Estimates, from a fitted model

Columns: ML-estimated volume per atom [Å³]; ML-estimated bulk modulus K [GPa]; ML-estimated Vickers hardness H_V [GPa]; ML-estimated melting point [kelvins]
BaPrSe2ClO6 17.4 49.4 2.51 1200
H<sub>10</sub>N<sub>3</sub>SeClF<sub>3</sub> 10.1 16.9 0.57 370
BBrH<sub>6</sub>O<sub>2</sub>Se<sub>6</sub> (P-1) 17.1 15.5 0.97 470
BaCaFe4S8 22 39.2 1.87 1300
K<sub>2</sub>In<sub>2</sub>Pt<sub>3</sub> 25 61 3.26 1100
Zn<sub>2</sub>CuAu<sub>0.8</sub>Ni<sub>0.2</sub> 13.9 131 3.78 1000
Na<sub>2</sub>TiSi<sub>3</sub>O<sub>9</sub> (P-3c1) 12.0 78 7.7 1300
Na<sub>2</sub>Bi<sub>2</sub>P<sub>2</sub>TiO<sub>10</sub> 13.2 72 4.34 1200
Ba2GdRuO6 (P-1) 14.9 133 8.2 2200
Bi<sub>2.85</sub>Sb<sub>0.15</sub>Te<sub>4</sub> (C2/m) 34 35.4 0.89 850
BPd<sub>2</sub>O<sub>4</sub> 10.8 135 9.3 1300
YAgGe 20 93 3.95 1800
Li<sub>2</sub>Ca<sub>2</sub>Sn<sub>6</sub>O<sub>15</sub> 12.1 130 7.6 1900
Ce<sub>2</sub>Rh<sub>3</sub>As<sub>4</sub> 18.7 106 5.0 1600
Rb<sub>3</sub>Tm<sub>2</sub>Ag<sub>4</sub>H<sub>13</sub> (Pn-3) 13.8 34.0 2.03 780
Y<sub>8</sub>HgH<sub>8</sub>C<sub>4</sub>Br<sub>2</sub> (P2<sub>1</sub>/c) 15.8 65 4.38 1400
Y<sub>2</sub>MgCoS<sub>6</sub> 20 69 4.01 1500
Ca<sub>3</sub>HClO<sub>3</sub> 15.2 55 2.85 1600
SnSeO 19.6 55 3.36 1200
Na<sub>2</sub>CdSiO<sub>4</sub> (Pna2<sub>1</sub>) 13.4 71 3.97 1500
La<sub>8</sub>Se<sub>7</sub>S<sub>22</sub> 24 49.4 2.14 1200
GdNiHf 21 80 3.56 1400
CeMgN5O10 13.2 34.1 2.33 640
K2LiAs3O9 14.6 43.2 2.21 1000